| Formula | Theory | Remark | ρ [g/cm3] |
|---|---|---|---|
| a-Te73Se22As5 | ML-r²SCAN+rVV10 | a learned potential made the glass | 5.45 |
| a-In2O3-SnO2-SiO2 (40.3 mol% SnO2 and 15.8 mol% SiO2, balance In2O3) | ML-r²SCAN+rVV10 | a learned potential made the glass | 6.33 |
| a-Sc2O3-Al2O3-SiO2 (31.7 mol% Sc2O3 and 27 mol% Al2O3, balance SiO2) | ML-r²SCAN+rVV10 | a learned potential made the glass | 3.16 |
| a-Ta0.61La0.27Si0.07Ba0.05O1.7N0.28 | ML-r²SCAN+rVV10 | a learned potential made the glass | 7.26 |
| amorphous In40Co38Sn22 oxide | ML-r²SCAN+rVV10 | a learned potential made the glass | 6.47 |
| a-SiO2-GeO2-Sc2O3-P2O5 (42.3 mol% GeO2, 8 mol% Sc2O3 and 6.3 mol% P2O5, balance SiO2) | ML-r²SCAN+rVV10 | a learned potential made the glass | 3.01 |
| amorphous Zr75Y15P10 | ML-r2SCAN meta-GGA | a learned potential made the glass | 6.01 |
| amorphous Sb13Ge12Si9Se66 | ML-r²SCAN+rVV10 | a learned potential made the glass | 4.23 |
| amorphous Fe60P25Ga15 alloy | ML-r2SCAN meta-GGA | a learned potential made the glass | 6.96 |
| a-Ta0.6Hf0.31La0.09O1.42N0.55 | ML-r²SCAN+rVV10 | a learned potential made the glass | 8.80 |
| amorphous Hf60B18W13P9 alloy | ML-r2SCAN meta-GGA | a learned potential made the glass | 13.26 |
| a-Si0.51B0.49O0.54N0.81 | ML-r²SCAN+rVV10 | a learned potential made the glass | 2.41 |